Machine-learning estimates, not calculations

Q: What does surrogate r2SCAN+rVV10 give for Pa(101) on CaIn<sub>2</sub>P<sub>2</sub>(0001) (remark: this method failed a lab check: work of separation)?
A: The interface separation energy is 2.42 J/m².

Task: estimate the surrogate r2SCAN+rVV10 result for Re(0001) on LiCl(110) (rock salt structure) (remark: this method failed a lab check: a work of adhesion's change between two substrates).
Answer: work of interfacial separation per unit area 0.5 J/m²

Task: estimate the surrogate r2SCAN+rVV10 result for bcc W(111) on V<sub>3</sub>Si(111).
Answer: interface separation energy 5.64 J/m²

Q: What does surrogate r2SCAN+rVV10 give for YCu<sub>5</sub>(0001) on AlSb(111)B (remark: this method failed a lab check: work of separation)?
A: The interface separation energy is 2.3 J/m².

Q: What does surrogate r2SCAN+rVV10 give for TbMg(100) on LaTaO<sub>4</sub>(001) (remark: this method failed a lab check: work of separation)?
A: The interface separation energy is 1.89 J/m².

Q: What does surrogate r2SCAN+rVV10 give for PbTi<sub>3</sub>O<sub>7</sub>(001) on Xe(111)?
A: The interface separation energy is 0.23 J/m².

Task: estimate the surrogate r2SCAN+rVV10 result for LaS(100) on CaAg(001).
Answer: interface separation energy 0.86 J/m²

Task: estimate the surrogate r2SCAN+rVV10 result for Im-3m K(110) on R-3m Bi(01-12).
Answer: interface separation energy 0.77 J/m²

Task: estimate the surrogate r2SCAN+rVV10 result for NbGe<sub>2</sub>(10-10) on Hf(0001).
Answer: interface separation energy 3.79 J/m²

Task: estimate the surrogate r2SCAN+rVV10 result for Im-3m W(110) on P213 PtAl(111).
Answer: interface separation energy 4.2 J/m²

Task: estimate the surrogate r2SCAN+rVV10 result for LaCu<sub>2</sub>(10-10) on K(111).
Answer: interface separation energy 1.04 J/m²

Task: estimate the surrogate r2SCAN+rVV10 result for MgAu(100) on hexagonal Co(10-10).
Answer: interface separation energy 2.7 J/m²

Task: estimate the surrogate r2SCAN+rVV10 result for the C40-structured TaSi<sub>2</sub>(10−11)–Zr(0001) interface (remark: this method has passed no lab check, and failed one on pairs that react).
Answer: work of interfacial separation per unit area 3.84 J/m²

Q: What does surrogate r2SCAN+rVV10 give for R-3m PdCoO2(01-12) on P63/mmc InGaO3(11-20) (remark: this method failed a lab check: work of separation)?
A: The interface separation energy is 1.29 J/m².

Q: What does surrogate r2SCAN+rVV10 give for Lu(0001) on MoP(10-10)?
A: The interface separation energy is 4.21 J/m².

Q: What does surrogate r2SCAN+rVV10 give for Pm-3m HfIr3(110) on Cmcm Sr2Ta2O7(010) (remark: this method failed a lab check: work of separation)?
A: The interface separation energy is 1.74 J/m².

Q: What does surrogate r2SCAN+rVV10 give for Ti<sub>5</sub>Si<sub>3</sub>(10-10) on Pd<sub>3</sub>B(010)?
A: The interface separation energy is 4.02 J/m².

Task: estimate the surrogate r2SCAN+rVV10 result for rhombohedral GeTe(11-20) on GeSb<sub>2</sub>Te<sub>4</sub>(0001).
Answer: interface separation energy 0.34 J/m²

Task: estimate the surrogate r2SCAN+rVV10 result for ZrRu(110) on NaF(100) (remark: this method failed a lab check: work of separation).
Answer: interface separation energy 0.9 J/m²

Q: What does surrogate r2SCAN+rVV10 give for TiRu(111) on LaB<sub>6</sub>(111)?
A: The interface separation energy is 3.01 J/m².

Task: estimate the surrogate r2SCAN+rVV10 result for P42/mnm CrO2(101) on C2/m TaAs2(10-1).
Answer: interface separation energy 1.68 J/m²

Q: What does surrogate r2SCAN+rVV10 give for Tc(0001) on Sr<sub>2</sub>Sn(001) (remark: this method failed a lab check: work of separation)?
A: The interface separation energy is 1.93 J/m².

Task: estimate the surrogate r2SCAN+rVV10 result for Zr<sub>2</sub>InN(0001) on PtSi(101).
Answer: interface separation energy 4.3 J/m²

Task: estimate the surrogate r2SCAN+rVV10 result for Zr<sub>2</sub>Si(101) on Ta<sub>3</sub>AlC<sub>2</sub>(0001).
Answer: interface separation energy 4.03 J/m²

Task: estimate the surrogate r2SCAN+rVV10 result for the aluminium diboride-structured MgB<sub>2</sub>(10−11)–Ga(010) interface (remark: this method has passed no lab check, and failed one on pairs that react).
Answer: work of interfacial separation per unit area 2.04 J/m²

Task: estimate the surrogate r2SCAN+rVV10 result for Cmmm Nb5B6(010) on Pmc21 AlGaN2(010) [wurtzite (10-10)] (remark: this method failed a lab check: work of separation).
Answer: interface separation energy 3.1 J/m²

Task: estimate the surrogate r2SCAN+rVV10 result for TeO<sub>3</sub>(10-11) on CaSb<sub>2</sub>O<sub>6</sub>(11-20).
Answer: interface separation energy 1.99 J/m²

Task: estimate the surrogate r2SCAN+rVV10 result for Pm-3m HoMg(110) on C2/c GdNbO4(010) (remark: this method failed a lab check: work of separation).
Answer: interface separation energy 1.57 J/m²

Task: estimate the surrogate r2SCAN+rVV10 result for VIr<sub>3</sub>(111) on NbRh<sub>3</sub>(111).
Answer: interface separation energy 6.08 J/m²

Q: What does surrogate r2SCAN+rVV10 give for I41md NbAs(001) on P63/mmc Zr2InN(10-10)?
A: The interface separation energy is 2.02 J/m².

Q: What does surrogate r2SCAN+rVV10 give for NiB(010) on NbTe<sub>4</sub>(100)?
A: The interface separation energy is 1.04 J/m².

Task: estimate the surrogate r2SCAN+rVV10 result for ScPd<sub>3</sub>(111) on DyH<sub>2</sub>(111).
Answer: interface separation energy 2.38 J/m²